Neural-network predictions for possibly hypothetical materials (not calculations):

Calculations on ZnGaCu6 (P4/mmm) with ML-DFT (r2SCAN) yield an estimated energy gap of 0.00 eV. With ML-hybrid DFT (HSE06), we obtain for CaCoTa2N4 (Cmcm) an estimated energy gap of 0.00 eV. With ML-r²SCAN+rVV10 with HSE06 band edges, we obtain for Fm-3m Al(100) on R-3c Cr2O3(0001) (remark: this method failed a lab check) an n-type SBH of 1.45 eV. With ML-DFT (r2SCAN), we obtain for Fe2GaGe (Fm-3m) a shear modulus G of 57 GPa. With ML-r²SCAN+rVV10, we obtain for CsAgAu2Se2 (C2/m) a K0 of 19.9 GPa. With ML-hybrid DFT (HSE06), we obtain for the (113) surface of Cs14ZrSe25 (P4/mmm) (from the bulk band edges) a VBM depth below vacuum of 4.20 eV. Calculations on the AlGaAs (Al fraction 0.25)–InGaAs (In fraction 0.1875) heterointerface, coherently strained to (001)-oriented In0.6875Al0.3125P with ML-HSE06+SOC (remark: this method failed a lab check) yield a valence band lineup (Al0.25Ga0.75As measured from In0.1875Ga0.8125As) of -0.09 eV. Calculations on a film of trigonal SnS2(0001) on α-Li2O(111) with ML-r²SCAN+rVV10 (remark: this method failed a lab check) yield a W_sep of 0.30 J/m². Calculations on Zr2CI2 (P-3m1) with ML-DFT (r2SCAN) yield a plasma energy of 2.33 eV. Calculations on IrZn2Al(111) surface (P4/mmm) with ML-RPBE yield an E_ads(O) from RPBE of -0.41 eV. Calculations on MgSc2O4 (I4_1/a) with ML-DFT (r2SCAN) yield a hole effective mass of 2.75 m_e. Calculations on Mg3Ga2N4 (Pnna) with ML-DFT (r2SCAN) (remark: without LO-TO splitting) yield a highest-frequency Γ mode without LO–TO splitting of 736 cm^-1. Calculations on I-42d CuGaS2(110) on Pnna GeAsSe(001) with ML-r²SCAN+rVV10 with HSE06 band edges yield a valence band lineup (CuGaS2 measured from GeAsSe) of 0.51 eV. With ML-DFT (r2SCAN), we obtain for a neutral W vacancy in LuSc2WRu4 (R-3m) (W-rich) a defect formation enthalpy ΔHf of 3.00 eV. With ML-r²SCAN+rVV10, we obtain for Rb4Mg3NbTeCl19 (C2/c) an estimated energy gap of 2.13 eV. Calculations on a film of trigonal SnS2(0001) on hexagonal Ru(0001) with ML-r²SCAN+rVV10 (remark: this method failed a lab check) yield a W_sep of 2.83 J/m². Calculations on MgTaTi2V3O14 (Pca21) (at 300 K) with ML-r²SCAN+U yield an isotopically pure lattice thermal conductivity of 3.19 W/m-K. With ML-DFT (r2SCAN), we obtain for Fe2Ni3Zn (Cmmm) a plasma energy of 5.88 eV. Calculations on Pd2Li3Cu2 (C2/m) with ML-DFT (r2SCAN) yield a K0 of 81 GPa. With ML-DFT (r2SCAN), we obtain for a crystalline W3ZrN4 electrode on amorphous ZrO2 (remark: a learned potential made the glass) a work of separation W_sep without relaxation of 1.60 J/m². Calculations on Al0.4375Ga0.5625As0.25Sb0.75/In0.4375Al0.5625As on GaAs(110) with ML-HSE06+SOC (remark: this method failed a lab check) yield a conduction band lineup (In0.4375Al0.5625As measured from Al0.4375Ga0.5625As0.25Sb0.75) of 0.07 eV. Calculations on a-Si0.81La0.13Al0.06OxNy (N/(N+O) = 0.37) with ML-DFT (r2SCAN) (remark: a learned potential made the glass) yield an estimated Eg (with band tails) of 3.30 eV. Calculations on NaOH·H2O (C2/m) with ML-DFT (r2SCAN) yield an estimated energy gap of 4.85 eV. Calculations on Rh(111) on Ti2N(111) (anti-rutile structure) with ML-r²SCAN+rVV10 (remark: this method failed a lab check) yield a W_sep of 4.36 J/m². Calculations on GaAs0.875Sb0.125/InAs0.125P0.875 on InAs0.875P0.125(001) with ML-HSE06+SOC (remark: this method failed a lab check) yield a valence band lineup (GaAs0.875Sb0.125 measured from InAs0.125P0.875) of 0.61 eV. With ML-DFT (r2SCAN), we obtain for Mg2InB2(20-25) surface (R-3m) a surface formation energy of 0.98 J/m². Calculations on NaAlPF (P6_3mc) with ML-hybrid DFT (HSE06) yield an estimated energy gap of 3.24 eV. Calculations on FeGe2(BO3)2 (C2/m) with ML-hybrid DFT (HSE06) yield an electronic dielectric constant of 3.62. Calculations on a N-on-Ge substitution in Sr3GeO (Pnma) with ML-DD-RSH-CAM (remark: further charges may be stable) yield a (+/0) thermodynamic transition level above the valence band edge of 0.38 eV. With ML-DFT (r2SCAN), we obtain for a CuZn electrode on amorphous ZrO2 (remark: a learned potential made the glass) a work of separation W_sep without relaxation of 0.99 J/m². Calculations on Ba21Sr3Al16In21Sn3 (P-3) with ML-r²SCAN+rVV10 yield a K0 of 34.0 GPa. With ML-r²SCAN+rVV10 with HSE06 band edges, we obtain for N on Se's site in ScSiSe3 (R-3) (remark: further charges may be stable) an acceptor ionization energy (0/−) of 0.51 eV.